Estimated by a model fitted to DFT

Formula  Symmetry  System  Method  Remark  Result
α-quartz SiO2  P3221  Br on O's site next to Mg on Si's site  surrogate HSE06  shallow levels aren't counted  transition level above valence band (+2/+1) 0.32 eV
β-Ga2O3  C2/m  Ba on Ga's site next to interstitial Ga  ML-predicted HSE06  -  binding energy (positive if they attract) (Ba_Ga(-1) + Ga_i(+1) → Ba_Ga–Ga_i(0)) 0.81 eV